crystal; symmetry; case; functional; ionization potential [eV]
SrZn2N2; P-3m1; (10-11) surface, from the bulk band edges; ML-r2SCAN; 2.99
LiFeP2O7; P21; (100) surface, from the bulk band edges; ML-r2SCAN; 8.42
orthorhombic CrF₃ (chromium(III) fluoride); No. 62; (100) face, from the bulk band edges; ML-r2SCAN; 8.93
triclinic C₃H₇KN₈O₄(001) slab; No. 2; from the bulk band edges; ML-r2SCAN; 6.39
monoclinic RaTeO₃(010) slab; No. 11; from the bulk band edges; ML-r2SCAN; 5.82
tetragonal LiMgPS₄(101) slab; No. 82; from the bulk band edges; ML-HSE06; 6.91
monoclinic Sr₂Cu₂NpS₅(100) slab; No. 12; from the bulk band edges; ML-r2SCAN+rVV10; 4.61
monoclinic RbSbO₂(110) slab; No. 15; from the bulk band edges; ML-HSE06; 3.84
trigonal CsCeMo₂O₈(0001) slab; No. 164; from the bulk band edges; ML-r2SCAN; 3.38
tetragonal Cd₃SiO₅ (tricadmium silicate); No. 129; (001) face, from the bulk band edges; ML-r2SCAN; 4.91
BaPtIrO6; P312; (0001) surface, from the bulk band edges; ML-r2SCAN; 3.15
tetragonal Tl₂TeI₆(112) slab; No. 128; from the bulk band edges; ML-HSE06; 6.39
trigonal Ga₂Ge₂AsTe(101̄1) slab; No. 164; from the bulk band edges; ML-r2SCAN+rVV10; 4.67
InGaSb2; I-42d; (102) surface, from the bulk band edges; ML-HSE06; 4.76
tetragonal YTlTe₂(100) slab; No. 113; from the bulk band edges; ML-r2SCAN+rVV10; 5.03
tetragonal Cu₂WSe₄ (copper tungsten selenide); No. 111; (001) face, from the bulk band edges; ML-r2SCAN; 5.23